Estimates for ideal, clean interfaces

InAs(110)/LaSeF(10-10) | ML-r²SCAN+rVV10 | work of separation: 0.37 J/m²
Pd(001)/Zr-terminated SrZrO3(101) interface | ML-r²SCAN+rVV10 (remark: this method failed a lab check: a work of adhesion's change between two substrates) | work of separation: 1.5 J/m²
Fm-3m Al(100) on Fm-3m MnSe(100) | ML-r²SCAN+rVV10 (remark: this method failed a lab check: work of separation) | work of separation: 0.99 J/m²
BaNb4O6(001)/CuTe(001) | ML-r²SCAN+rVV10 | work of separation: 0.86 J/m²
TaRu(101)/Hf3Ge2(100) | ML-r²SCAN+rVV10 | work of separation: 3.73 J/m²
CuPd(110)/Si2N2O(010) interface | ML-r²SCAN+rVV10 (remark: this method failed its lab check) | work of separation: 2.04 J/m²
PdHg(110)/Mo(100) | ML-r²SCAN+rVV10 | work of separation: 3.15 J/m²
C2/c Ta6S(100) on Fm-3m HfO2(110) | ML-r²SCAN+rVV10 (remark: this method failed a lab check: work of separation) | work of separation: 2.01 J/m²
Co2AlSi2(0001)/YOF(0001) | ML-r²SCAN+rVV10 (remark: this method failed a lab check: work of separation) | work of separation: 0.58 J/m²
YbIn(110)/TbNiSb(110) | ML-r²SCAN+rVV10 (remark: this method failed a lab check: work of separation) | work of separation: 1.83 J/m²
Pm-3n V3Sb(100) on P-6m2 MoP(10-10) | ML-r²SCAN+rVV10 | work of separation: 3.55 J/m²
AuSn(10-11)/KCl(100) | ML-r²SCAN+rVV10 (remark: this method failed a lab check: work of separation) | work of separation: 0.35 J/m²
Cu(111)/LiAlSi(110) | ML-r²SCAN+rVV10 (remark: this method failed a lab check: work of separation) | work of separation: 2.31 J/m²
SrGa4(112)/HoN(100) | ML-r²SCAN+rVV10 (remark: this method failed a lab check: work of separation) | work of separation: 1.07 J/m²
Fm-3m PaN(100) on Fm-3m Ca(111) | ML-r²SCAN+rVV10 | work of separation: 1.25 J/m²
Cd(0001)/polar orthorhombic hafnia-type ZrO2(210) interface | ML-r²SCAN+rVV10 (remark: this method failed a lab check: a work of adhesion's change between two substrates) | work of separation: 0.66 J/m²
InF3(01-12)/Sr3V2O8(0001) | ML-r²SCAN+rVV10 | work of separation: 0.74 J/m²
Au(001)/BeO(10−10) interface | ML-r²SCAN+rVV10 (remark: this method failed a lab check: a work of adhesion's change between two substrates) | work of separation: 0.62 J/m²
LaH2(111)/TaGe2(10-11) | ML-r²SCAN+rVV10 | work of separation: 2.2 J/m²
Lu(0001)/triclinic HfZrO4(110) [baddeleyite (110)] | ML-r²SCAN+rVV10 (remark: this method failed a lab check: work of separation) | work of separation: 2.32 J/m²
Fm-3m SrCl2(111) on R-3 SbI3(01-12) | ML-r²SCAN+rVV10 | work of separation: 0.17 J/m²
LaMg(111)/CdF2(110) | ML-r²SCAN+rVV10 (remark: this method failed a lab check: work of separation) | work of separation: 2.64 J/m²
TaSi2(10-10)/PrScO3(001) | ML-r²SCAN+rVV10 (remark: this method failed a lab check: work of separation) | work of separation: 2 J/m²
ScS(100)/CaMoO4(101) | ML-r²SCAN+rVV10 (remark: this method failed a lab check: work of separation) | work of separation: 0.83 J/m²